PbMo2O8 (space group P4/mmm); ML-r2SCAN+rVV10; predicted band gap Eg 0.67 eV